formula & symmetry & case & method & remark & result \\
\hline
Ba0.5Pb0.5TiO3/AgNb0.25Sb0.75O3 interface on Ba0.5Pb0.5GeO3(001) & - & - & an ML model of a dielectric-dependent hybrid + spin-orbit coupling & this method failed a lab check & band offset VBM(Ba0.5Pb0.5TiO3) − VBM(AgNb0.25Sb0.75O3) 0.56 eV \\
AlBe3NiO5(11-20) & R3m & - & ML-r2SCAN & - & surface energy 1.59 J m-2 \\
GaPO4 & P3121 & neutral Ga vacancy, Ga-rich & ML-r2SCAN & - & formation energy 10.62 eV \\
Sc15Fe2Ge4Au3 & P4/mmm & - & ML-r2SCAN & - & E_f -0.60 eV atom⁻¹ \\
RhYN2 & R-3m & neutral v_N center, N-rich regime & ML-r2SCAN & - & formation energy 1.46 eV \\
Pt2Pd2Cu4GaScZr2 & P63mc & - & ML-r2SCAN & - & rigidity modulus 54 GPa \\
AlAsP (P content 12.5%)/In0.375Al0.625As0.75P0.25 interface on GaAs(110) & - & - & ML-HSE06 + spin-orbit coupling & this method failed a lab check & band offset VBM(AlAs0.875P0.125) − VBM(In0.375Al0.625As0.75P0.25) -0.32 eV \\
spinel CdDy2S4(111) & - & from the bulk band edges & ML-HSE06 & 4f levels left out & ionization energy 5.27 eV \\
NiZn2O3 & P63/mmc & - & ML-r2SCAN+U & - & predicted E_gap 1.49 eV \\
HfGa3/O-terminated diamond (111) interface & - & - & ML-r2SCAN with HSE06 band edges & this method failed a lab check & Schottky barrier to the conduction band 3.52 eV \\
Co2Mg3 & Cmcm & (131) surface & ML-r2SCAN & - & workfunction 3.80 eV \\
URb2O4 & I4/mmm & Sm_U center, in the growth limit that most favours this defect & ML-r2SCAN with HSE06 band edges & further charges may be stable & defect formation energy E^f for a mid-gap Fermi level 2.40 eV \\
Mo2AcCsO8 & P21 & - & ML-r2SCAN & - & K_0 36.5 GPa \\
PuMgCs2Br6 & Fm-3m & - & ML-r2SCAN+rVV10 & - & E_f -1.93 eV atom⁻¹ \\
CuZnAlSe3 & C2221 & Se vacancy, in the growth that favours it most & ML-r2SCAN+rVV10 with HSE06 band edges & further charges may be stable & defect formation energy E^f for a mid-gap Fermi level 2.63 eV \\
LiAlSiO4 & Pc & - & ML-r2SCAN & - & ε_∞ 2.44 \\
solid solution of hafnium in copper at a temperature of 450 K & - & - & ML-r2SCAN & - & grain boundary segregation free energy -0.87 eV \\
LaAl0.75Sc0.25O3/Ba0.5Sr0.5GeO3 interface on GdScO3(001) & - & - & an ML model of a dielectric-dependent hybrid + spin-orbit coupling & this method failed a lab check & band offset CBM(Ba0.5Sr0.5GeO3) − CBM(LaAl0.75Sc0.25O3) -4.01 eV \\
Mg4Ca6Si3Ge2N10 & P42/mbc & - & ML-r2SCAN & - & rigidity modulus 69 GPa \\
amorphous HfO2 on Ga2AsSb & - & - & ML-r2SCAN with hybrid band edges & a learned potential made the glass; this method failed a lab check & conduction-edge offset (HfO2 minus Ga2AsSb) 2.53 eV \\
Al7LaN8 & Cm & Al and La on each other's sites, charge: 0 & ML-r2SCAN & - & E_f (close antisite pair) -0.69 eV \\
Hf3Lu4S12 & C2/m & - & ML-r2SCAN+rVV10 & - & conduction-band effective mass 0.70 m_0 \\
Ca3SrO4 & Pm-3m & - & ML-r2SCAN & - & ion-clamped dielectric constant (r²SCAN) 3.53 \\
Ga (010) bonded to SrF2 (111) & - & - & ML-r2SCAN+rVV10 with HSE06 band edges & - & Schottky barrier to the conduction band 3.47 eV \\